Estimated by a model fitted to DFT

{"formula": "Cu₂ZnGeS₄(110) [I-42m]/ZnGeP₂(110) [I-42d] stack", "xc": "ML-predicted r2SCAN+rVV10", "work of separation [J/m²]": 0.88}
{"formula": "Im-3m Ra(110) on Pnma TiSi(001)", "xc": "ML-predicted r2SCAN+rVV10", "work of separation [J/m²]": 1.36}
{"formula": "Nb₄AlC₃(0001) [P6₃/mmc]/RuO₂(110) [P4₂/mnm] stack", "xc": "ML-predicted r2SCAN+rVV10", "work of separation [J/m²]": 4.48}
{"formula": "W₂B(211) [I4/mcm]/TbAs(100) [Fm-3m] stack", "xc": "ML-predicted r2SCAN+rVV10", "work of separation [J/m²]": 2.57}
{"formula": "V₂AlC(0001) [P6₃/mmc]/TeO₃(0001) [R-3c] stack", "xc": "ML-predicted r2SCAN+rVV10", "remark": "this method failed a lab check: work of separation", "work of separation [J/m²]": 9.19}
{"formula": "FePt(001) [P4/mmm]/KAgO(110) [I4/mmm] stack", "xc": "ML-predicted r2SCAN+rVV10", "remark": "this method failed a lab check: work of separation", "work of separation [J/m²]": 1.51}
{"formula": "YH₂(111) [Fm-3m]/Cu₃AsS₄(010) [Pmn2₁] stack", "xc": "ML-predicted r2SCAN+rVV10", "remark": "this method failed a lab check: work of separation", "work of separation [J/m²]": 2.44}
{"formula": "Pmmn Cu3Sn(100) on Fm-3m RbF(100)", "xc": "ML-predicted r2SCAN+rVV10", "remark": "this method failed a lab check: work of separation", "work of separation [J/m²]": 0.31}
{"formula": "ZrSe₂(0001) [P-3m1]/Cu₂ZnGeSe₄(101) [I-42m] stack", "xc": "ML-predicted r2SCAN+rVV10", "work of separation [J/m²]": 0.21}
{"formula": "Pd₃Sn(110) [Pm-3m]/AgCl(100) [Fm-3m] stack", "xc": "ML-predicted r2SCAN+rVV10", "remark": "this method failed a lab check: work of separation", "work of separation [J/m²]": 1.6}
{"formula": "Ni₂Ge(001) [Pnma]/Fe₄N(100) [Pm-3m] stack", "xc": "ML-predicted r2SCAN+rVV10", "work of separation [J/m²]": 4.37}
{"formula": "Sc₂O₂S(0001) [P6₃/mmc]/Mg₄Ta₂O₉(0001) [P-3c1] stack", "xc": "ML-predicted r2SCAN+rVV10", "work of separation [J/m²]": 0.7}